Q: What does ML-r2SCAN+U give for Li3TiFe2BO8 (P2/m)?
A: The predicted band gap is 2.24 eV.

Q: What does ML-r2SCAN+rVV10 with HSE06 band edges give for monolayer Bi₂Se₃ contacted by TaN (110) (remark: this method failed a lab check)?
A: The electron barrier is -0.52 eV.

Q: What does ML-r²SCAN give for Fe₁₀Sn₅Ge₃Bi₃ (R3̄m)?
A: The bulk modulus is 73 GPa.

Task: estimate the ML-HSE result for BiTiF₇ (bismuth titanium fluoride) (Pmma).
Answer: predicted band gap 5.16 eV

Q: What does ML-r2SCAN+rVV10 give for amorphous Y59La17Nb17Zr7 oxide (remark: a learned potential made the glass)?
A: The formation energy is -3.66 eV/atom.

Q: What does ML-r2SCAN+D4 give for Bi₂WO₅Cl₂ (C2/m)?
A: The formation energy is -1.75 eV/atom.

Q: What does ML-r²SCAN give for the (100) surface of Rb2La4CeZn3In3Se13 (P2/m)?
A: The surface energy is 0.23 J/m2.

Task: estimate the ML-r2SCAN+rVV10 result for Te₃H₁₀HfO₃P (P2₁).
Answer: electron effective mass 2.9 m_e

Q: What does ML-r2SCAN+rVV10 give for Ba₁₃H₁₃AsO₆ (P1̄)?
A: The hole mass is 4.0 m_e.

Q: What does ML-RPBE give for the (001) surface plane of Gd-Fe-Al compound GdFeAl₂ (Cmmm)?
A: The adsorption energy of Cl by RPBE is -2.08 eV.

Q: What does ML-r2SCAN+rVV10 give for Cu2ZnSiSe4 (Pmn21) (temperature: 300)?
A: The mean lattice thermal conductivity with one isotope of each element at 300 K by the Boltzmann equation in r2SCAN is 5.1 W/(m K).

Task: estimate the ML model of a dielectric-dependent hybrid+SOC result for BaTiO₃/KNb₀.₅Ta₀.₅O₃, (001) orientation, at the in-plane lattice constant of K₀.₅Ag₀.₅NbO₃ (remark: this method failed a lab check).
Answer: electron barrier from the first layer into the second -0.18 eV

Task: estimate the ML-HSE result for interstitial H in In6WO12 (R-3) (remark: further charges may be stable).
Answer: transition level above valence band (+1/0) 3.61 eV

Q: What does ML-RPBE give for the (101̄4) surface plane of Pd₃Ge₄ (palladium germanide) (R3̄m)?
A: The adsorption energy of CH3 by RPBE is 0.70 eV.

Q: What does ML-r²SCAN give for the (110) surface of Y4PNSe2 (P2/m)?
A: The work function is 2.98 eV.

Task: estimate the ML-r2SCAN+rVV10 with HSE06 band edges result for the CaCO₃ (101̄4) (calcite type)/In (101) interface.
Answer: electron barrier 3.27 eV